| Compound | Symmetry | Case | Theory | Remark | Result |
|---|---|---|---|---|---|
| monoclinic RbLaSiTe4 | C2/c | at T = 300 K | ML-r²SCAN+rVV10 | - | c-axis lattice thermal conductivity 0.42 W/m·K |
| tetragonal NaAg2LuF8 | I422 | - | ML-DFT-r2SCAN | - | valence-band density-of-states effective mass 19.3 m₀ |
| BaSrLaNbO6 | C2 | - | ML-DFT-r2SCAN | - | ε_ion 36.2 |
| Nb6C5/InP (100) interface | - | - | ML-r²SCAN with HSE06 band edges | this method failed a lab check | p-type SBH 1.11 eV |